Estimated by a model fitted to DFT

| compound | functional | remark | result |
|---|---|---|---|
| C2/m TiO(001) on Pmn21 Cu2CdGeS4(010) | ML-r²SCAN+rVV10 | this method failed a lab check: work of separation | work of separation (WoS) 1.4 J/m² |
| RbDyO2 (10-11) (R-3m) covered by NbN (10-11) (P-6m2) | ML-r²SCAN+rVV10 | this method failed a lab check: work of separation | work of separation (WoS) 1.5 J/m² |
| Fe3C (110) (Pnma) covered by Pt3Si (11-1) (C2/m) | ML-r²SCAN+rVV10 | - | work of separation (WoS) 3.7 J/m² |
| WSi2 (110) (I4/mmm) covered by Cs (110) (Im-3m) | ML-r²SCAN+rVV10 | - | work of separation (WoS) 1.1 J/m² |
| NdGa2 (10-12) (P6/mmm) covered by CaAg (111) (Cmcm) | ML-r²SCAN+rVV10 | - | work of separation (WoS) 1.7 J/m² |
| CuAl (001) (C2/m) covered by FeB (110) (Pnma) | ML-r²SCAN+rVV10 | - | work of separation (WoS) 3.1 J/m² |
| SiO2 (101) (P41212) covered by Cu3Al (001) (Pmmn) | ML-r²SCAN+rVV10 | this method failed a lab check: work of separation | work of separation (WoS) 2.1 J/m² |
| RbO (001) (Immm) covered by MnPd (001) (P4/mmm) | ML-r²SCAN+rVV10 | this method failed a lab check: work of separation | work of separation (WoS) 0.4 J/m² |
| Zr3Te (101) (I-4) covered by Ti3InN (110) (Pm-3m) | ML-r²SCAN+rVV10 | - | work of separation (WoS) 3 J/m² |
| Ta5Ge3 (110) (I4/mcm) covered by ZrTe2 (0001) (P-3m1) | ML-r²SCAN+rVV10 | - | work of separation (WoS) 1.5 J/m² |
| P42/mnm IrO2(101) on Fm-3m Co(110) | ML-r²SCAN+rVV10 | - | work of separation (WoS) 3.2 J/m² |
| Ga2O3 (10-11) (R-3c) covered by TlBiTe2 (0001) (R-3m) | ML-r²SCAN+rVV10 | - | work of separation (WoS) 0.6 J/m² |
| HfRu (110) (Pm-3m) covered by V3Ge (110) (Pm-3n) | ML-r²SCAN+rVV10 | - | work of separation (WoS) 4.6 J/m² |
| CdS (10-10) (P63mc) covered by ZrPtGe (001) (Pnma) | ML-r²SCAN+rVV10 | this method failed a lab check: work of separation | work of separation (WoS) 1.6 J/m² |
| V2AlC (0001) (P63/mmc) covered by Ru (10-10) (P63/mmc) | ML-r²SCAN+rVV10 | - | work of separation (WoS) 6 J/m² |
| SrSnO3 (010) (Pnma) covered by SrHg (110) (Pm-3m) | ML-r²SCAN+rVV10 | this method failed a lab check: work of separation | work of separation (WoS) 2.2 J/m² |
| Sr (111)/Pb-terminated tetragonal perovskite-type PbTiO3 (100) | ML-r²SCAN+rVV10 | this method failed a lab check: a work of adhesion's change between two substrates | interfacial cleavage energy 1 J/m² |
| Cd(0001) on W2C(101) (ζ-Fe2N structure) | ML-r²SCAN+rVV10 | this method has passed no lab check, and failed one on pairs that react | interfacial cleavage energy 2.2 J/m² |
| NiAl(110) on Re-ended ReB2(0001) (rhenium diboride structure) | ML-r²SCAN+rVV10 | this method has passed no lab check, and failed one on pairs that react | interfacial cleavage energy 4.5 J/m² |
| I4/mmm Ba3In2O6(001) on P21/m TiS3(001) | ML-r²SCAN+rVV10 | - | work of separation (WoS) 0.4 J/m² |
| P4/nmm ZrS(001) on Fm-3m SrSe(100) | ML-r²SCAN+rVV10 | this method failed a lab check: work of separation | work of separation (WoS) 0.4 J/m² |
| B6P (01-12) (R-3m) covered by Rb2PtCl6 (111) (Fm-3m) | ML-r²SCAN+rVV10 | - | work of separation (WoS) 1.2 J/m² |
| Os (0001)/Y-terminated aluminium diboride-type YB2 (0001) | ML-r²SCAN+rVV10 | this method has passed no lab check, and failed one on pairs that react | interfacial cleavage energy 3.9 J/m² |
| P6/mmm ZrB2(10-11) on Fd-3m LaRh2(110) | ML-r²SCAN+rVV10 | - | work of separation (WoS) 3.7 J/m² |